Surrogate-model predictions

Task: estimate the ML-predicted r2SCAN+rVV10 result for cubic Cs2TeBr6(111) grown on hexagonal ZnS(0001)B.
Answer: separation work 0.25 J m-2

Task: estimate the ML-predicted r2SCAN+rVV10 result for Pnma LaCrO3(110) on R-3 ZnPdF6(01-12).
Answer: separation work 1.38 J m-2

Task: estimate the ML-predicted r2SCAN+rVV10 result for Pm-3n Nb3Sn(111) on Im-3m W(111).
Answer: separation work 5.85 J m-2

Q: What does ML-predicted r2SCAN+rVV10 give for the Ti-terminated 211 MAX-structured Ti2SC(0001)–Pb(111) interface (remark: this method has passed no lab check, and failed one on pairs that react)?
A: The ideal work of separation (W_sep) is 2.6 J m-2.

Q: What does ML-predicted r2SCAN+rVV10 give for tetragonal WB(001) grown on tetragonal BaTiO3(100) (remark: this method failed a lab check: work of separation)?
A: The separation work is 1.66 J m-2.

Q: What does ML-predicted r2SCAN+rVV10 give for P-62m TaN(10-10) on Im-3m Mo(110)?
A: The separation work is 4.7 J m-2.

Task: estimate the ML-predicted r2SCAN+rVV10 result for tetragonal PdHg(110) grown on monoclinic Y2Si2O7(010) (remark: this method failed a lab check: work of separation).
Answer: separation work 0.74 J m-2

Task: estimate the ML-predicted r2SCAN+rVV10 result for hexagonal CoSn(10-10) grown on cubic PbS(111) (remark: this method failed a lab check: work of separation).
Answer: separation work 0.89 J m-2

Task: estimate the ML-predicted r2SCAN+rVV10 result for Pm-3m ScPt(110) on I-42d CaGeN2(001) (remark: this method failed a lab check: work of separation).
Answer: separation work 2.48 J m-2

Task: estimate the ML-predicted r2SCAN+rVV10 result for hexagonal Ti3Al(10-10) grown on monoclinic Sr2Ru3O10(10-1).
Answer: separation work 6.73 J m-2

Task: estimate the ML-predicted r2SCAN+rVV10 result for P63/mmc Tl(10-10) on C2/c Ta6S(001).
Answer: separation work 2.35 J m-2

Q: What does ML-predicted r2SCAN+rVV10 give for tetragonal NbP(001) grown on cubic CsF(100) (remark: this method failed a lab check: work of separation)?
A: The separation work is 0.64 J m-2.

Task: estimate the ML-predicted r2SCAN+rVV10 result for hexagonal Hf(10-10) grown on orthorhombic Ni2Ge(001).
Answer: separation work 4.64 J m-2

Task: estimate the ML-predicted r2SCAN+rVV10 result for cubic TbN(100) grown on cubic InP(110).
Answer: separation work 0.83 J m-2

Task: estimate the ML-predicted r2SCAN+rVV10 result for hexagonal Os(10-10) grown on orthorhombic ZrGe2(021).
Answer: separation work 3.96 J m-2

Q: What does ML-predicted r2SCAN+rVV10 give for rhombohedral B6P(10-11) grown on cubic BaF2(110)?
A: The separation work is 0.49 J m-2.